Properties predicted by machine learning for materials that may not exist (not simulated directly):

We ran ML-r2SCAN+U on the (1 0 0) facet of monoclinic MoBO3 (space group C2/c) (from the bulk band edges) and found that its ionization potential is 5.58 eV.

We ran ML-HSE on the (0 1 0) facet of monoclinic Ca4C7 (space group P2_1/c) (from the bulk band edges) and found that its ionization potential is 3.74 eV.

We ran ML-HSE on the (1 0 1) facet of orthorhombic lanthanum chromium oxide (space group Pnma) (from the bulk band edges) and found that its ionization potential is 5.09 eV.

When the (2 1 1) facet of tetragonal MnGe2O6 (space group P4_2/mnm) (from the bulk band edges) is calculated with ML-HSE, the ionization potential is 8.77 eV.

When the (210) surface of K3Rb21P8O32 (space group Pmma) (from the bulk band edges) is calculated with ML-r²SCAN, the ionization potential is 3.43 eV.

We ran ML-r²SCAN on the (01-15) facet of rhombohedral yttrium oxide fluoride (space group R-3m) (from the bulk band edges) and found that its ionization potential is 6.92 eV.

We ran ML-r2SCAN+U+rVV10 on the (001) surface of MnScF7 (space group P21) (from the bulk band edges) and found that its ionization potential is 10.89 eV.

When the (1 0 1) facet of tetragonal zinc tin diphosphide (space group I-42d) (from the bulk band edges) is calculated with ML-r2SCAN+rVV10, the ionization potential is 4.92 eV.

We ran ML-HSE on the (110) surface of Mg2CdSb2 (space group Ibca) (from the bulk band edges) and found that its ionization potential is 4.59 eV.

We ran ML-HSE on the (0 0 1) facet of monoclinic LiRhP2O7 (space group P2_1) (from the bulk band edges) and found that its ionization potential is 8.68 eV.

We ran ML-HSE on the (010) surface of FeF2 (space group Pnnm) (from the bulk band edges) and found that its ionization potential is 5.78 eV.

When the (10-12) surface of AlFeBi2Se2O12 (space group P-31c) (from the bulk band edges) is calculated with ML-r2SCAN+U, the ionization potential is 7.05 eV.

When the (2 0 1) facet of tetragonal PtGe2O6 (space group P4_2/mnm) (from the bulk band edges) is calculated with ML-HSE, the ionization potential is 8.35 eV.

When the (20-1) surface of Sr8Hf5Ti5Si8O44 (space group C2/m) (from the bulk band edges) is calculated with ML-HSE, the ionization potential is 8.12 eV.

We ran ML-HSE on the (1 0 0) facet of orthorhombic Ba2Lu2Se5 (space group Cmc2_1) (from the bulk band edges) and found that its ionization potential is 5.03 eV.

When the (0001) facet of trigonal Ge2Pb7C7I7N8 (space group P3m1) (from the bulk band edges) is calculated with ML-HSE, the ionization potential is 5.87 eV.

We ran ML-r²SCAN on the (0 0 1) facet of tetragonal ZnGa2SiO6 (space group P4_2/nmc) (from the bulk band edges) and found that its ionization potential is 7.07 eV.

We ran ML-r²SCAN on the (1 1 -1) facet of monoclinic gadolinium titanate (space group C2/m) (from the bulk band edges) and found that its ionization potential is 6.96 eV.

We ran ML-r²SCAN on the (061) surface of NaLiCr2O7 (space group Cmcm) (from the bulk band edges) and found that its ionization potential is 8.23 eV.

We ran ML-r2SCAN+U on the (010) surface of Ni2ScNbO6 (space group P21/c) (from the bulk band edges) and found that its ionization potential is 6.92 eV.

When the (0 1 0) facet of orthorhombic Sr2Co3SiO10 (space group Pmn2_1) (from the bulk band edges) is calculated with ML-r²SCAN, the ionization potential is 5.25 eV.

We ran ML-HSE on the (51-1) surface of Cs2U2O7 (space group C2/m) (from the bulk band edges) and found that its ionization potential is 5.95 eV.

We ran ML-r²SCAN on the (0 0 1) facet of triclinic barium monoaluminate (space group P1) (from the bulk band edges) and found that its ionization potential is 6.18 eV.

When the (010) surface of YAl3N4 (space group Cm) (from the bulk band edges) is calculated with ML-r²SCAN, the ionization potential is 4.05 eV.

We ran ML-HSE on the (010) surface of SrCs2GeSe4 (space group I222) (from the bulk band edges) and found that its ionization potential is 4.97 eV.

We ran ML-HSE on the (1 0 1) facet of orthorhombic InPS3 (space group Pnma) (from the bulk band edges) and found that its ionization potential is 5.97 eV.

We ran ML-r²SCAN on the (1 1 2) facet of tetragonal ordered Ba0.25Sr0.75ZrN2 (space group P-4m2) (from the bulk band edges) and found that its ionization potential is 2.69 eV.

When the (1 1 1) facet of orthorhombic FeAl2 (space group Fddd) (from the bulk band edges) is calculated with ML-HSE, the ionization potential is 4.21 eV.

We ran ML-r²SCAN on the (1 -1 0) facet of triclinic Ra4Mn3V8CuO28 (space group P1) (from the bulk band edges) and found that its ionization potential is 5.52 eV.

When the (11-20) facet of hexagonal Nd3FeGaSe7 (space group P6_3) (from the bulk band edges) is calculated with ML-HSE (remark: 4f levels left out), the ionization potential is 4.40 eV.

We ran ML-HSE on the (0 1 0) facet of orthorhombic La6Al2VTe16Mo3 (space group Pbcn) (from the bulk band edges) and found that its ionization potential is 4.52 eV.

When the (1 0 0) facet of orthorhombic yttrium sesquisulfide (space group Pnma) (from the bulk band edges) is calculated with ML-HSE, the ionization potential is 6.46 eV.